# Values estimated by a neural network for materials that may not exist

formula, symmetry, system, theory, remark, result
ZnBi3As3S2O16(100) surface, Pnma, -, ML-r²SCAN, -, γ_surf 0.43 J m⁻²
C7H19IN2, P21, interstitial H, ML-HSE, further charges may be stable, acceptor ionization energy (0/-1) 3.33 eV
La3In on Ge (100), -, -, ML-r2SCAN with HSE06 band edges, this method failed a lab check, barrier height Φ_Bn 0.24 eV
KTl2CrF6, Fm-3m, -, ML-r2SCAN+U, -, average electron effective mass 0.73 m_e
β-Ga1.5In0.5O3/β-Al1.25In0.5Ga0.25O3 on a (010) β-Ga2O3 substrate, -, -, an ML model of a dielectric-dependent hybrid+SOC, this method failed a lab check, valence band offset of β-In0.5Ga1.5O3 with respect to β-Al1.25In0.5Ga0.25O3 0.18 eV
GdCu, Pm-3m, (211) surface, ML-r²SCAN, -, γ_surf 1.17 J m⁻²
Li2Ag3, I4/mmm, -, ML-r²SCAN, -, G 19.4 GPa
indium(II) selenide, P63/mmc, interstitial hydrogen atom (H_i), "an ML model of the study of a defect (r2SCAN+rVV10, against HSE06's band edges)", further charges may be stable, ΔH_f of the defect at E_F = E_VBM + E_g/2 in its most favorable growth limit 1.68 eV
CrReO4, P2/c, -, ML-r2SCAN+U and HSE06, -, clamped-ion dielectric permittivity ε(∞) 7.57
Ni2Rh2O5, Pnma, "Rh and Ni on each other's sites, charge: 0", ML-r2SCAN+U, -, antisite pair formation energy (nearby sites) 0.93 eV
Na4LaP2, R-3m, -, ML-r²SCAN, -, compression modulus 22.3 GPa
Cu3SnTa3O11, C2/m, -, ML-r2SCAN+U, -, enthalpy of formation -2.30 eV atom⁻¹
RbBiS2, R-3m, vacant sulfur site (VS), ML-DD-RSH-CAM, further charges may be stable, (+1/0) donor level above the valence band 1.96 eV
Cu9Se8, P1, -, ML-r²SCAN, -, enthalpy of formation -0.18 eV atom⁻¹
CaV2Al20, Fd-3m, -, ML-r²SCAN, -, enthalpy of formation -0.17 eV atom⁻¹
crystalline Fe3Ta on amorphous HfO2, -, -, ML-r²SCAN, a learned potential made the glass, work per unit area to separate the interface without relaxation 3.02 J m⁻²
InHfPSe6(001) surface, P21/c, -, ML-r²SCAN, -, ionization energy 6.04 eV
Fm-3m GeTe(110) on Pm-3m Na3OCl(100), -, -, ML-r2SCAN+rVV10 with HSE06 band edges, -, valence band offset of GeTe with respect to Na3OCl 2.77 eV
Pd6SnGeSb, P-6, -, ML-r²SCAN, -, plasma energy ħω_p 4.44 eV
Mn3FeCl8, C2/m, -, ML-r2SCAN+U+rVV10, -, average electron effective mass 5.0 m_e
LaInBiSb(110) surface, P21/m, -, ML-r2SCAN+rVV10, -, E_vac − E_F 3.85 eV
ErCu14As7Au(110) surface, Fm-3m, -, ML-RPBE, -, RPBE ΔE_ads(*H) -0.27 eV
glassy Si0.54Sc0.23Ti0.15Al0.08O1.274N0.381, -, -, an ML model of a learned potential, -, mass density ρ_m 2.99 g cm⁻³
Cs2HfMg8Se7S4, P4/mmm, -, ML-r2SCAN+rVV10, -, G 23.6 GPa
glassy (Ta2O5)0.504(ZnO)0.4(La2O3)0.096, -, -, ML-r2SCAN+rVV10, a learned potential made the glass, material density 7.35 g cm⁻³
MgTiIr2, Fm-3m, -, ML-r²SCAN, -, G 123 GPa
BaMn2O4, I4/m, -, ML-r2SCAN+U and HSE06, -, static relative permittivity 15.4
BaCu2Sn2(40-1) surface, C2/m, -, an ML model of the study of adsorption in HSE06 (starting from r2SCAN+rVV10's structures), -, HSE06 adsorption energy of S -1.42 eV
platinic oxide, P42/mnm, "neutral vacant platinum site (VPt), platinum-rich environment", ML-r²SCAN, -, formation energy 5.04 eV
crystalline RuW electrode on a-Al2O3, -, -, ML-r²SCAN, a learned potential made the glass, work per unit area to separate the interface without relaxation 2.39 J m⁻²
Hg4MgSe5(116) surface, I-4m2, -, ML-r²SCAN, -, γ_surf 0.25 J m⁻²
La4Sn2P, C2/m, -, ML-r²SCAN, -, compression modulus 52 GPa